Surrogate-model predictions

When AgAuF₄(100) [I4/mcm] with an Ir₄Si₅(001) [P2₁/m] overlayer is calculated with estimated r²SCAN+rVV10 (remark: this method failed a lab check: work of separation), the separation work is 3.8 J/m^2.

When I4/mmm Hf3Te2(001) on P4/nmm CaHBr(001) is calculated with estimated r²SCAN+rVV10 (remark: this method failed a lab check: work of separation), the separation work is 0.3 J/m^2.

When Hf₃Si₂(100) [P4/mbm] with a Nb₅Se₄(110) [I4/m] overlayer is calculated with estimated r²SCAN+rVV10, the separation work is 2 J/m^2.

When TmMg(110) [Pm3̄m] with a Pd₁₆S₇(110) [I4̄3m] overlayer is calculated with estimated r²SCAN+rVV10, the separation work is 3.7 J/m^2.

We ran estimated r²SCAN+rVV10 on Ag₂GeS₃(010) [Cmc2₁] with a MgF₂(110) [P4₂/mnm] overlayer and found that its separation work is 0.6 J/m^2.

When the Pd(111)/KCl(110) interface is calculated with estimated r²SCAN+rVV10 (remark: this method failed a lab check: a work of adhesion's change between two substrates), the ideal work of separation (W_sep) is 0.6 J/m^2.

When P42/mnm MoO2(101) on Pm-3m SrTl(111) is calculated with estimated r²SCAN+rVV10, the separation work is 2 J/m^2.

We ran estimated r²SCAN+rVV10 on ZnTe(100) [F4̄3m] with a NbC(100) [Fm3̄m] overlayer (remark: this method failed a lab check: work of separation) and found that its separation work is 0.9 J/m^2.

When CaZrO₃(100) [Pnma] with a ZnSnP₂(110) [I4̄2d] overlayer is calculated with estimated r²SCAN+rVV10, the separation work is 1.3 J/m^2.

When Cr(100) [Im3̄m] with a TiRu(110) [Pm3̄m] overlayer is calculated with estimated r²SCAN+rVV10, the separation work is 3.6 J/m^2.

We ran estimated r²SCAN+rVV10 on TiRe(100) [Pm3̄m] with an IrGe₄(101̄0) [P3₁21] overlayer and found that its separation work is 4.2 J/m^2.

We ran estimated r²SCAN+rVV10 on Fm-3m RbI(100) on I41/a CaZnF4(001) and found that its separation work is 0.4 J/m^2.

We ran estimated r²SCAN+rVV10 on Fm-3m MnS(100) on I4/mmm Ca4As2O(001) and found that its separation work is 0.7 J/m^2.

We ran estimated r²SCAN+rVV10 on Ag₂F(101̄0) [P3̄m1] with an YSi₂(112̄0) [P6/mmm] overlayer and found that its separation work is 1.8 J/m^2.

We ran estimated r²SCAN+rVV10 on P63/mmc Os(0001) on Pnma PdGe(111) and found that its separation work is 3.6 J/m^2.

When Fm-3m Co2FeAl(111) on Fd-3m MgCu2(100) is calculated with estimated r²SCAN+rVV10, the separation work is 3.3 J/m^2.

We ran estimated r²SCAN+rVV10 on Pm-3m HoRh(110) on P63/mmc TaS2(0001) and found that its separation work is 2.2 J/m^2.

When P63/mmc Zr2N2S(0001) on Fm-3m Li2O(111) is calculated with estimated r²SCAN+rVV10, the separation work is 0.6 J/m^2.

We ran estimated r²SCAN+rVV10 on TiSi₂(111) [Fddd] with a V₂GaC(0001) [P6₃/mmc] overlayer and found that its separation work is 4 J/m^2.

We ran estimated r²SCAN+rVV10 on TiSe(101̄0) [P6₃/mmc] with a Hf₃AlN(010) [Cmcm] overlayer and found that its separation work is 2.4 J/m^2.

When BN(100) [F4̄3m] with a Ni₃S₂(101̄1) [R32] overlayer is calculated with estimated r²SCAN+rVV10 (remark: this method failed a lab check: work of separation), the separation work is 1.3 J/m^2.

When P-6m2 MoP(0001) on R-3m RbPrSe2(0001) is calculated with estimated r²SCAN+rVV10 (remark: this method failed a lab check: work of separation), the separation work is 0.7 J/m^2.

We ran estimated r²SCAN+rVV10 on Pm-3m PrCd(111) on Fm-3m LaMg3(111) and found that its separation work is 2.2 J/m^2.

When Fm-3m NiSi2(111) on P42/mnm NiF2(110) is calculated with estimated r²SCAN+rVV10 (remark: this method failed a lab check: work of separation), the separation work is 0.7 J/m^2.